Crystal & Symmetry & System & Method & Ionization energy [eV] \\
\hline
CsAs$_{2}$S$_{3}$(010) surface & Pmmn & - & ML-r2SCAN+rVV10 & 4.8 \\
ZnGa4S7 & C2 & (100) surface & ML-r²SCAN & 6.5 \\
Ba$_{4}$Ag$_{2}$As$_{2}$SeO(10$\bar{1}$0) surface & P$\bar{3}$m1 & - & ML-r2SCAN+rVV10 & 3.2 \\
AgGa$_{2}$AsS$_{2}$(110) surface & P4$_{2}$mc & - & ML-r2SCAN+rVV10 & 5.7 \\
SiC & P3m1 & (11-20) surface & ML-r²SCAN & 5.6 \\
GdScH$_{2}$Pt$_{2}$Se$_{4}$Br$_{8}$(0001) surface & P$\bar{6}$m2 & - & ML-r2SCAN+rVV10 & 6.5 \\
TlGd$_{2}$I$_{3}$(20$\bar{1}$) surface & C2/m & - & ML-r2SCAN+rVV10 & 3.8 \\
Ga$_{3}$SbSeS$_{2}$(110) surface & Cm & - & ML-r2SCAN+rVV10 & 5.6 \\
K5Au3Hf4O12 & P-62m & (10-12) surface & ML-r²SCAN & 3.5 \\
Rb$_{2}$Ba$_{6}$Sb$_{5}$HO(112) surface & I4/mcm & - & ML-r²SCAN & 2.3 \\
Bi$_{2}$ZrO$_{5}$(311) surface & C2/c & - & ML-r²SCAN & 5.6 \\
HLi2BO3 & Pnma & (013) surface & ML-r2SCAN+rVV10 & 5.8 \\
Tl$_{8}$NiI$_{6}$(100) surface & P4$_{2}$/nnm & - & ML-r2SCAN+rVV10 & 4.6 \\
KPtVS$_{4}$(001) surface & P4$_{2}$/mnm & - & ML-r2SCAN+rVV10 & 4.3 \\
AuNiZnSiS$_{4}$(120) surface & P2$_{1}$/c & - & ML-r²SCAN & 5.5 \\
Ba$_{4}$La$_{6}$O$_{13}$(110) surface & I$\bar{4}$3m & - & ML-r²SCAN & 3.6 \\